Calculated results with some random noise added

1. bixbyite In₂O₃ [Ia3̄], vacancy–carbon complex (VO–CO): approximate DFT-HSE06 (remark: C_O–v_O(+8) may not be converged; C_O–v_O(+6) may not be converged; the host may rearrange around C_O–v_O(+8)) charge-state transition level (8+/6+) referenced to the VBM 1.09 eV
2. wurtzite GaN, beryllium–beryllium complex (BeGa–BeGa): approximate DFT-HSE06 (remark: the host may rearrange around Be_Ga–Be_Ga(+1)) charge-state transition level (+/-) referenced to the VBM 0.64 eV